| formula | space group | functional | plasma frequency ω$_p$ [eV] |
|---|---|---|---|
| molybdenum yttrium gold carbide (Mo$_2$YAuC) | P4/mmm | ML-r²SCAN | 3.69 |
| Pd$_2$MnSn intermetallic | Pmma | ML-r²SCAN | 4.66 |
| Sc$_3$Al$_2$Zn$_{13}$Cu$_4$ intermetallic | Cmm2 | ML-r²SCAN | 3.99 |
| Mn3InN | P-4m2 | ML-r²SCAN | 2.78 |